A fitted model's guesses for real and hypothetical materials (not calculations).

## YCo6As4 (P-6m2)
ML-DFT-r2SCAN results
states at the Fermi level: 0.363 per eV per atom

## tetragonal niobium nickel antimonide Nb4NiSb4 (I4/m, No. 87)
ML-DFT-r2SCAN results
states at the Fermi level: 0.494 per eV per atom

## monoclinic Pt-Au-Zn compound PtAuZn6 (C2/m, No. 12)
ML-DFT-r2SCAN results
states at the Fermi level: 0.246 per eV per atom

## tetragonal Ti-Mn compound Ti5Mn (P4/mmm, No. 123)
ML-DFT-r2SCAN results
states at the Fermi level: 1.02 per eV per atom

## CaCu5-type SrPt5
ML-DFT-r2SCAN results
states at the Fermi level: 0.532 per eV per atom

## YCoSi2 (P4mm)
ML-DFT-r2SCAN results
states at the Fermi level: 0.413 per eV per atom

## rhombohedral magnesium rhodium manganese selenide Mg2RhMnSe6 (R3, No. 146)
ML-DFT-r2SCAN results
states at the Fermi level: 0.392 per eV per atom

## orthorhombic Mn-Cr compound Mn3Cr (Pmm2, No. 25)
ML-DFT-r2SCAN results
states at the Fermi level: 0.651 per eV per atom

## triclinic barium tin nitride Ba3Sn3N4 (P-1, No. 2)
ML-DFT-r2SCAN results
states at the Fermi level: 0.128 per eV per atom

## Y2Cu2Ag (P4/mbm)
ML-DFT-r2SCAN results
states at the Fermi level: 0.80 per eV per atom

## tetragonal strontium mercury gold carbide Sr2HgAuC (P4/mmm, No. 123)
ML-DFT-r2SCAN results
states at the Fermi level: 0.556 per eV per atom

## orthorhombic zinc platinum arsenide Zn2PtAs (Amm2, No. 38)
ML-DFT-r2SCAN results
states at the Fermi level: 0.274 per eV per atom

## tetragonal Sc-Ni-Cu-Zn compound ScNiCuZn (I-4m2, No. 119)
ML-DFT-r2SCAN results
states at the Fermi level: 0.470 per eV per atom

## rhombohedral scandium vanadium carbide Sc6V7C12 (R-3, No. 148)
ML-DFT-r2SCAN results
states at the Fermi level: 0.365 per eV per atom

## triclinic iridium vanadium selenide IrV2Se6 (P-1, No. 2)
ML-r2SCAN+rVV10 results
states at the Fermi level: 0.149 per eV per atom

## tetragonal Mg-Al-Cu-Pd compound Mg3Al11Cu4Pd (P4/m, No. 83)
ML-DFT-r2SCAN results
states at the Fermi level: 0.269 per eV per atom

## orthorhombic Ca-Cu-Sn compound CaCu4Sn2 (Cmmm, No. 65)
ML-DFT-r2SCAN results
states at the Fermi level: 0.327 per eV per atom

## tetragonal osmium palladium antimonide OsPdSb6 (I41/a, No. 88)
ML-DFT-r2SCAN results
states at the Fermi level: 0.0427 per eV per atom

## PdNi4Ag (Cmmm)
ML-DFT-r2SCAN results
states at the Fermi level: 1.10 per eV per atom

## LaZrFe2Ge2N (Cm)
ML-DFT-r2SCAN results
states at the Fermi level: 0.290 per eV per atom

## MgCoPtSi (Pmmm)
ML-DFT-r2SCAN results
states at the Fermi level: 0.235 per eV per atom

## hexagonal Ca-Cu-Tl compound CaCuTl (P-62m, No. 189)
ML-DFT-r2SCAN results
states at the Fermi level: 0.454 per eV per atom

## tetragonal Sr4Ag3Bi2As2Au (I-4m2, No. 119)
ML-r2SCAN+rVV10 results
states at the Fermi level: 0.0308 per eV per atom

## monoclinic In-Ga-Bi compound InGa3Bi (C2/m, No. 12)
ML-DFT-r2SCAN results
states at the Fermi level: 0.373 per eV per atom